Ba<sub>3</sub>Cd<sub>2</sub>Cu<sub>2</sub>P<sub>4</sub> (P-3m1) (absolute temperature 300 K) was studied in ML-DFT-r2SCAN, where its κ<sub>lat</sub> without phonon-isotope scattering equals 2.9 W/(m·K).

the VSb<sub>2</sub>/ZnO(0001) contact was studied in ML-DFT-r2SCAN, where its areal energy density of the interface equals 0.3 J m⁻².

Within ML-DFT-r2SCAN, Rb<sub>2</sub>GeW<sub>2</sub>TeO<sub>12</sub>(11-2) surface (C2/m) is found to have a γ<sub>surf</sub> of 0.9 J m⁻².

Within ML-r2SCAN+U, CoSnTa<sub>2</sub>O<sub>8</sub>(001) surface (Immm) is found to have a γ<sub>surf</sub> of 1.2 J m⁻².

Mo<sub>Ta</sub> in KTaO<sub>3</sub> (C2/m) was studied in ML-DFT-HSE06 (remark: further charges may be stable), where its (+1/0) level relative to the valence band maximum equals 3.1 eV.

CuZnF<sub>6</sub> (Pbcm) was studied in ML-DFT-r2SCAN, where its ω<sub>p</sub> equals 1.6 eV.

Within ML-DFT-r2SCAN, BaLaAlHfO6 (C2/m) is found to have a static dielectric constant of 31.

Within ML-r2SCAN, quasi-harmonic to first order, W2AlC (P21/c) is found to have a direction-averaged linear expansion coefficient α<sub>L</sub>(300 K) computed with the r2SCAN functional of 6 ×10⁻⁶ K⁻¹.

Within ML-r2SCAN+rVV10, Ba<sub>4</sub>N<sub>2</sub>I(11-20) surface (R-3m) is found to have a vacuum work function of 2.3 eV.

F on S's site in RbBS3 (P21/c) (in the growth that favours it most) was studied in ML-r2SCAN with HSE06 band edges (remark: further charges may be stable), where its formation energy (E<sub>F</sub> = E<sub>g</sub>/2) equals 1.1 eV.

CaPt2 (P63/mmc) was studied in ML-DFT-r2SCAN, where its formation energy per atom equals -1.0 eV/atom.

Within ML-DFT-PBEsol, PrBiTe (Pmmn) is found to have a compression modulus of 56 GPa.

Within ML-DFT-r2SCAN, the a-SiO<sub>2</sub>/Lu<sub>3</sub>Hf interface (remark: a learned potential made the glass) is found to have a rigid work of separation of 3.6 J m⁻².

V<sub>S</sub> in TlCuHfS<sub>3</sub> (P2<sub>1</sub>/m) (growth conditions giving the lowest defect formation energy) was studied in ML-r2SCAN+rVV10 with HSE06 band edges (remark: further charges may be stable), where its formation energy (E<sub>F</sub> = E<sub>g</sub>/2) equals 2.1 eV.

amorphous Ag58W25Zr17 oxide was studied in ML-DFT-r2SCAN (remark: a learned potential made the glass), where its ε(0) equals 18.

P63/mmc Ta2GaC(0001) on F-43m AlAs(110) was studied in ML-r2SCAN+rVV10 with HSE06 band edges (remark: this method failed a lab check), where its n-type Schottky barrier height equals 0.5 eV.

Nb<sub>5</sub>PdAu<sub>4</sub> (P4/mmm) was studied in ML-DFT-r2SCAN, where its compression modulus equals 189 GPa.

Within ML-DFT-r2SCAN, Mg<sub>6</sub>GaSi<sub>2</sub> (P-3m1) is found to have a shear modulus of 33 GPa.

the junction between β-Al<sub>0.5</sub>In<sub>0.5</sub>GaO<sub>3</sub> and β-Al<sub>1.25</sub>In<sub>0.5</sub>Ga<sub>0.25</sub>O<sub>3</sub>, coherently strained to (010)-oriented β-AlGaO<sub>3</sub> was studied in an ML model of a dielectric-dependent hybrid+SOC (remark: this method failed a lab check), where its band offset CBM(β-Al<sub>1.25</sub>In<sub>0.5</sub>Ga<sub>0.25</sub>O<sub>3</sub>) − CBM(β-Al<sub>0.5</sub>In<sub>0.5</sub>GaO<sub>3</sub>) equals 0.5 eV.

The (0001) surface of ZrW2O8 (P-3m1) (from the bulk band edges) was studied in ML-r2SCAN+rVV10, where its ionization potential equals 9.3 eV.

The Ba–Ir exchange defect in Ba<sub>2</sub>IrZn (R3m) (charge: 0) was studied in ML-DFT-r2SCAN, where its energy cost of swapping two nearby atoms equals 3.7 eV.

CaLiNiPtBi2 (P3) was studied in ML-G0W0 with spin-orbit coupling, where its predicted band gap equals 0.3 eV.

Within ML-DFT-r2SCAN, Zr<sub>12</sub>Mn<sub>2</sub>Si<sub>3</sub>As<sub>7</sub> (F-43m) is found to have a formation energy per atom of -1.0 eV/atom.

V<sub>As</sub><sup>0</sup> in Ga<sub>2</sub>RuO<sub>2</sub>(AsO<sub>4</sub>) (Cmc2<sub>1</sub>) (As-rich limit) was studied in ML-DFT-r2SCAN, where its defect formation energy equals 3.1 eV.